Surrogate-model predictions

With ML-estimated hybrid DFT (HSE06), we obtain for Lu_Hf–In_Hf in ferroelectric orthorhombic HfO2 a binding energy (positive if they attract) (In_Hf(+1) + Lu_Hf(+1) → In_Hf–Lu_Hf(+2)) of 0.69 eV. With estimated hybrid DFT (HSE06), we obtain for Y_Al–Be_Al in α-Al2O3 a binding energy (positive if they attract) (Be_Al(+1) + Y_Al(0) → Be_Al–Y_Al(+1)) of 0.7 eV.